Task: estimate the ML-DFT-r2SCAN result for Ba4V6Fe7Sn3Pd [C2/m, monoclinic].
Answer: Poisson ratio 0.28